Surrogate-model predictions for possibly hypothetical materials:

crystal; space group; case; theory; remark; result
Al4AuFePd2Si; F-43m; -; ML-r2SCAN; -; formation energy from the elements -0.46 eV atom⁻¹
nickel(001) bonded to litharge-type tin monoxide (001); -; -; ML-r2SCAN+rVV10 with HSE06 band edges; -; ΦBn -0.11 eV
N4O11Ru6Zr8; Pmm2; (001) surface plane; ML-r2SCAN; -; surface energy γ 0.96 J/m^2
a-Al0.52P0.48O1.98; -; -; ML-r2SCAN; a learned potential made the glass; static dielectric constant 5.15
DyYRh2O6; R-3; -; ML-r2SCAN; -; static dielectric constant κ 16.2
Al0.8125Ga0.1875P/Al0.5Ga0.5As0.125P0.875 on GaAs(001); -; -; ML-HSE06 with spin–orbit coupling; this method failed a lab check; ΔEc (Al0.5Ga0.5As0.125P0.875 relative to Al0.8125Ga0.1875P) 0.17 eV
AsO6Sr2Y; Fm-3m; (110) surface plane, from the bulk band edges; ML-HSE06; -; E_vac − E_VBM 7.04 eV
monolayer tungsten diselenide/a-Nb0.9Ti0.1O2.45 interface; -; -; ML-r2SCAN with hybrid band edges; "a learned potential made the glass; this method failed a lab check"; ΔEc (Nb0.9Ti0.1O2.45 relative to WSe2) -0.50 eV
Ga2Na6O8Pd; Fm-3m; -; ML-HSE06; -; high-frequency dielectric constant 3.42
β-Al1.25Ga0.75O3/β-Ga2O3 on β-Al1.5Ga0.5O3(−201); -; -; an ML model of a dielectric-dependent hybrid with spin–orbit coupling; this method failed a lab check; ΔEv (β-Al1.25Ga0.75O3 relative to β-Ga2O3) -0.32 eV
amorphous Ge42Ga12Sb7S39; -; -; an ML model of a learned potential; -; density (d) 4.07 g/cm3
Cl2O9Rb2Ta2Te2; P3; -; ML-r2SCAN; -; electron band mass 1.51 m₀
Ga6GeRb; P4/mmm; -; ML-r2SCAN, from the Fermi surface; -; mean free-carrier plasma frequency ωpl 5.38 eV
Ag2MnO8S2; P-1; -; ML-r2SCAN; -; electron band mass 0.55 m₀
Nb3S4Sb; I-42m; (111) surface plane; ML-r2SCAN+rVV10; -; surface energy γ 0.86 J/m^2
AsO4Sc; P3_121; -; ML-r2SCANh; -; high-frequency dielectric constant 2.69
As6BiGa9Ge2; Fmmm; -; ML-r2SCAN; -; predicted band-gap energy 0.00 eV
Mo3Ru/a-Al2O3, interfacial oxygen 7 nm⁻²; -; -; ML-r2SCAN; a learned potential made the glass; W_sep (unrelaxed) 1.97 J/m^2
FrH2P; Pmmn; -; ML-HSE06; -; predicted band-gap energy 2.52 eV
Sr2ZnSb2; Ibam; -; ML-r2SCAN+rVV10; -; predicted band-gap energy 0.47 eV
a-Hf0.51Si0.25W0.19Ti0.05O2.19; -; -; ML-r2SCAN; a learned potential made the glass; static dielectric constant 11.5
In; P6_3/mmc; Co at infinite dilution; ML-r2SCAN; -; solution energy referenced to the solute's elemental chemical potential 1.53 eV
K2SrZn2O4; Imma; -; ML-r2SCAN+rVV10; -; shear modulus 28.7 GPa
amorphous Sb10Si18Te72; -; -; ML-r2SCAN+D3; a learned potential made the glass; formation energy 0.04 eV atom⁻¹